Surrogate-model predictions

hexagonal La2O3, complex of chlorine substituting for oxygen and tellurium on the oxygen site; surrogate HSE06 (remark: shallow levels aren't counted); transition level above valence band (+5/+3) 1.03 eV
zinc-blende InP (space group F-43m), substitutional cadmium on the indium sublattice paired with manganese replacing an indium atom; estimated HSE06 (remark: shallow levels aren't counted); transition level for +1/0 relative to the VBM 0.02 eV
3C-SiC (space group F-43m), Cl_C-O_Si pair; estimated HSE06 (remark: shallow levels aren't counted); thermodynamic +1/0 level above the valence band 2.22 eV
diamond-cubic Ge (space group Fd-3m), Mn_i defect paired with F at an interstitial site at nearest-neighbour distance; ML-HSE06 (remark: shallow levels aren't counted); +1/0 thermodynamic level (from VBM) 0.45 eV
2H-WSe2, nearest-neighbor pair of the selenium vacancy and hafnium at a tungsten site; surrogate HSE06 (remark: shallow levels aren't counted); transition level for 0/-1 relative to the VBM 0.18 eV
cubic BAs (space group F-43m), Cr at an interstitial site adjacent to an interstitial Fe atom; ML-HSE06 (remark: shallow levels aren't counted); thermodynamic charge transition level (+1/0) from the valence band 1.14 eV
β-Si3N4 (space group P63/m), Sb_Si substitution next to zinc on the silicon site; ML-predicted HSE06 (remark: shallow levels aren't counted); transition level above valence band (0/-1) 0.97 eV
w-AlN, O on the N sublattice in the first coordination shell of the In-on-Al substitution; ML-HSE06 (remark: shallow levels aren't counted); E(+1/-1) − E_VBM 4.61 eV
beta-Ga2O3, substitutional La on the Ga site next to one Li atom in place of a host Ga atom; ML-predicted HSE06 (remark: shallow levels aren't counted); location of ε(-1/-2) above the valence band edge 1.92 eV
wurtzite GaN, La on Ga's site next to P on N's site; estimated HSE06 (remark: shallow levels aren't counted); ε(+4/+2) − E_V 0.21 eV
molybdenite (MoS2) (space group P63/mmc), complex of substitutional Ga on the Mo sublattice and substitutional W on the Mo sublattice; surrogate HSE06 (remark: shallow levels aren't counted); -1/-2 level relative to the VBM 0.55 eV
bixbyite Y2O3, Zn_Y-V_Y complex; ML-predicted HSE06 (remark: shallow levels aren't counted); ε(-2/-3) above the valence band maximum 2.22 eV
rutile SnO2, complex of As at an O site and a W_Sn substitution; ML-HSE06 (remark: shallow levels aren't counted); +7/+5 charge-state transition energy above the VBM 0.47 eV
α-quartz SiO2, Cu_i-K_i complex; ML-HSE06 (remark: shallow levels aren't counted); (+2/0) level measured from the valence band maximum 4.43 eV
Cu2O (space group Pn-3m), Mo on Cu's site next to interstitial Li; estimated HSE06 (remark: shallow levels aren't counted); +2/+1 thermodynamic level (from VBM) 0.87 eV
monoclinic ZrO2, complex of a H atom at an interstitial site and an extra, interstitial Mn atom; estimated HSE06 (remark: shallow levels aren't counted); thermodynamic +4/+3 level above the valence band 1.82 eV
alpha-Al2O3, first-neighbour pair formed by one La atom in place of a host Al atom and substitutional Sn on the Al site; ML-estimated HSE06 (remark: shallow levels aren't counted); thermodynamic charge transition level (+3/+2) from the valence band 0.03 eV
quartz-type GeO2, Li substituting for Ge beside Br substituting for O; ML-estimated HSE06 (remark: shallow levels aren't counted); transition level above valence band (-1/-2) 3.06 eV
diamond cubic Si, interstitial Fe atom adjacent to the Cl_i defect; ML-predicted HSE06 (remark: shallow levels aren't counted); +1/0 level relative to the VBM 0.98 eV
HfZrO4 (space group Pc), vacancy left by a missing O atom immediately neighbouring the Ba_Zr substitutional defect, an ordered alloy; estimated HSE06 (remark: shallow levels aren't counted); -1/-2 charge-state transition energy above the VBM 4.84 eV
zinc-blende SiGe (space group F-43m), S on Si's site next to vanadium (V, which isn't a vacancy) on Si's site, an ordered alloy; estimated HSE06 (remark: shallow levels aren't counted); (0/-1) thermodynamic transition level above the valence band edge 0.95 eV
zinc-blende GaAs, La atom occupying a Ga site next to a H_i interstitial; surrogate HSE06 (remark: shallow levels aren't counted); transition level above valence band (+1/-1) 0.94 eV
cubic AlAs, 1NN complex of the Mn_i defect with Li at an interstitial site; estimated HSE06 (remark: shallow levels aren't counted); thermodynamic +2/+1 level above the valence band 1.12 eV
cubic diamond (C), nearest-neighbor pair of a V_C vacancy and substitutional boron on the carbon sublattice; ML-predicted HSE06 (remark: shallow levels aren't counted); thermodynamic -2/-3 level above the valence band 4.78 eV